Surrogate-model predictions

ML-r2SCAN run on ZrSiO4 [I41/amd], migration of interstitial hafnium, zircon-type, charge +2 finished: activation energy for migration = 0.47 eV
ML-r2SCAN run on ZnS [F-43m], Cl interstitial, q = +3, zinc-blende finished: activation energy for migration = 1.25 eV
ML-predicted HSE06 run on theta-Al2O3, complex of calcium at an aluminum site and a P_O substitution finished: binding energy (attraction positive) for Ca_Al(+1) + P_O(+4) → Ca_Al–P_O(+5) = 3.74 eV
surrogate HSE06 run on 4H-SiC, Cl at an interstitial site and one Ti atom in place of a host Si atom on neighbouring sites finished: binding energy (positive if they attract) (Fermi level at mid-gap) = 0.92 eV
surrogate HSE06 run on Hf0.5Zr0.5O2 in hafnia's polar orthorhombic form, with Hf and Zr in alternate (001) planes, nearest-neighbour configuration of Cu at a site normally held by Hf and Sr on the Hf sublattice (remark: shallow levels aren't counted) finished: E_C − ε(+1/0) = 5.01 eV
ML-estimated HSE06 run on zinc-blende InP, nearest-neighbor pair of Se substituting for P and As substituting for In finished: charge-neutral pair binding energy = 0.59 eV
ML-HSE06 run on A-La2O3, nearest-neighbour configuration of a single P atom replacing La and substitutional Si on the La site finished: neutral-state association energy = 0.88 eV
ML-estimated HSE06 run on rhombohedral LaAlO3 [R-3c], complex of scandium at an aluminum site and the aluminum vacancy (remark: shallow levels aren't counted) finished: ε(0/-3) − E_V = 1.12 eV